Estimated by a model fitted to DFT

| Formula | Method | Remark | Interfacial work of separation [J m-2] |
|---|---|---|---|
| ZrIr3(100) with a LaSn3(100) overlayer | ML-r²SCAN+rVV10 | - | 3.9 |
| IrSi(101) with a ScB2(10-11) overlayer | ML-r²SCAN+rVV10 | - | 3.2 |
| tetragonal YSi2(103) with an YCo5(10-10) overlayer | ML-r²SCAN+rVV10 | - | 3.7 |
| TaMoN(001) with a VIr3(100) overlayer | ML-r²SCAN+rVV10 | - | 3.3 |
| NbRuSb(110) with a SrMg(100) overlayer | ML-r²SCAN+rVV10 | this method failed a lab check: work of separation | 2.4 |
| AlTi4N3(0001) with a NdMg2(111) overlayer | ML-r²SCAN+rVV10 | - | 2.9 |
| ZnO2H2(010) with an Ag2BaSnSe4(010) overlayer | ML-r²SCAN+rVV10 | - | 0.8 |
| Ba3In2O6(001) with a TbZn(110) overlayer | ML-r²SCAN+rVV10 | this method failed a lab check: work of separation | 1.8 |
| Cmc21 Si2N2O(110) on Fd-3m C(110) | ML-r²SCAN+rVV10 | - | 2.1 |
| CuAu(101) on top of N-terminated tungsten carbide-type TaN(0001) | ML-r²SCAN+rVV10 | this method has passed no lab check, and failed one on pairs that react | 2.1 |
| LiRhO2(0001) with a MnTiO3(0001) overlayer | ML-r²SCAN+rVV10 | - | 1.6 |
| Au(001) on top of MgO(110) | ML-r²SCAN+rVV10 | this method failed a lab check: a work of adhesion's change between two substrates | 1.4 |
| Re(0001) on top of Y2Si2O7(110) | ML-r²SCAN+rVV10 | this method failed a lab check: a work of adhesion's change between two substrates | 1.2 |
| Al(100) with a ThP(100) overlayer | ML-r²SCAN+rVV10 | - | 1.4 |
| P-3m1 ZrTe2(0001) on I41/a HfGeO4(001) | ML-r²SCAN+rVV10 | this method failed a lab check: work of separation | 0.3 |
| Ba2ZnBi2(011) with a CuRhO2(10-14) overlayer | ML-r²SCAN+rVV10 | - | 2.3 |